Crystal & Symmetry & System & Theory & Energy of formation [eV] \\
\hline
CrZnSn & No. 194 & neutral missing Zn atom (VZn), Zn-rich & ML-r2SCAN meta-GGA & 0.25 \\
Al₂TeSe₂ & No. 36 & neutral missing Al atom (VAl), Al-rich & ML-r2SCAN+rVV10 & 3.66 \\
Ta₂NbAl₂InSi₃ & No. 5 & neutral missing Si atom (VSi), Si-rich & ML-r2SCAN meta-GGA & 2.62 \\
Sr₃LaMn₂W₂O₁₂ & No. 4 & neutral missing O atom (VO), O-rich & ML-r2SCAN meta-GGA & 5.38 \\
hafnium pyrophosphate & No. 58 & neutral missing Hf atom (VHf), Hf-rich & ML-r2SCAN meta-GGA & 16.49 \\
Mg₂Ru₅Si₄ & No. 55 & neutral missing Ru atom (VRu), Ru-rich & ML-r2SCAN meta-GGA & 1.52 \\
Mn₂Zn₂SiGeS₄ & No. 8 & neutral missing S atom (VS), S-rich & ML-r2SCAN+rVV10 & 3.40 \\
Hf4In2Sn3O17 & P-31m & neutral Sn vacancy, Sn-rich & ML-r2SCAN+U & 10.76 \\
Li₄Ag₅CuCd₄In₁₀S₂₄ & No. 81 & neutral missing Ag atom (VAg), Ag-rich & ML-r2SCAN+rVV10 & 0.97 \\
Gd₆BiO₁₂ & No. 148 & neutral missing O atom (VO), O-rich & ML-r2SCAN meta-GGA & 0.28 \\
In6SnTe10 & C2 & neutral Sn vacancy, Sn-rich & ML-r2SCAN+rVV10 & 1.15 \\
CdCu₃₅N₃₆ & No. 156 & neutral missing N atom (VN), N-rich & ML-r2SCAN meta-GGA & -0.50 \\
Ba₂GeRuO₆ & No. 12 & neutral missing O atom (VO), O-rich & ML-r2SCAN meta-GGA & 3.58 \\
AlRh2 & Pnma & neutral Rh vacancy, Rh-rich & ML-r2SCAN meta-GGA & 1.61 \\
La₃GaSi & No. 11 & neutral missing Si atom (VSi), Si-rich & ML-r2SCAN meta-GGA & 2.29 \\
Hf₄ZnC₃Te & No. 5 & neutral missing Zn atom (VZn), Zn-rich & ML-r2SCAN meta-GGA & 0.85 \\